Machine-learning estimates, not calculations

fcc Au, Ge_Au with a neighbouring V_Au
functional: ML-r2SCAN
migration barrier: 0.29 eV

C [Fd-3m], vacancy-mediated As diffusion, diamond-cubic, on C's site, paired with a vacancy of C, charge -2
functional: ML-estimated r2SCAN
diffusion barrier: 7.33 eV

3C-SiC, As_C–V_C complex, q = 0
functional: ML-estimated r2SCAN
migration barrier: 4.39 eV

cubic BN, Cd substituting B and migrating via a B vacancy in the -4 charge state
functional: ML-predicted r2SCAN
rate-limiting migration barrier: 3.38 eV

ZrO2 [P42/nmc], migration of interstitial Ti, tetragonal, charge +2
functional: ML-r2SCAN
migration enthalpy: 2.12 eV

In2O3 [Ia-3], migration of interstitial Ge, bixbyite, charge 0
functional: ML-estimated r2SCAN
hopping barrier for long-range diffusion: 1.14 eV

hafnon, HfSiO4, Pd(i) in charge state +4
functional: surrogate HSE06
rate-limiting migration barrier: 1.37 eV

Y3Al5O12, vacancy-assisted I on O sites (with V_O) carrying total charge +1, garnet
functional: ML-predicted r2SCAN
rate-limiting migration barrier: 3.64 eV

rutile SnO2, Mo interstitial in the +4 charge state
functional: estimated r2SCAN
migration barrier: 1.41 eV

ZnS [F-43m], Y_Zn–V_Zn pair in charge state -1, zinc-blende
functional: estimated HSE06
migration energy: 1.59 eV

zinc-blende BAs, Ni_B–V_B complex with charge -2
functional: estimated r2SCAN
diffusion barrier: 3.37 eV

HfO2, Pd_i with charge +2, polar orthorhombic
functional: surrogate r2SCAN
hopping barrier for long-range diffusion: 2.18 eV